# Output of a DFT surrogate for materials that may not exist (not simulated directly)

amorphous gallium-silicon-tellurium (27 at.% Ga, 8 at.% Si and 65 at.% Te) by ML-r2SCAN+rVV10 (remark: a learned potential made the glass) → volumetric mass density 5.11 g/cm3
Ge2O (111) surface (Pnnm, orthorhombic) by ML-r2SCAN meta-GGA → work function φ 4.65 eV
LiYNi4Rh2 (Cmm2) by ML-r2SCAN meta-GGA → E_f -0.25 eV per atom
6H-SiC(000-1)/Co2Si interface by ML-r2SCAN with HSE06 band edges (remark: this method failed a lab check) → n-type Schottky barrier 1.18 eV
AuLuS2 (10-10) surface (P63/mmc, hexagonal) by ML-r2SCAN meta-GGA → valence band maximum below the vacuum level 5.97 eV
RhMo5CaRbO14 (Cmmm, orthorhombic) by ML-r2SCAN meta-GGA → E_f -2.10 eV per atom
a-HfSiO4 with a crystalline Cd3Ta metal gate by ML-r2SCAN meta-GGA (remark: a learned potential made the glass) → rigid work of separation 1.02 J/m²
monoclinic Ca3WO6(001) contacted by hexagonal Ru(10-11) by ML-r2SCAN+rVV10 with HSE06 band edges (remark: this method failed a lab check) → n-type Schottky barrier 1.13 eV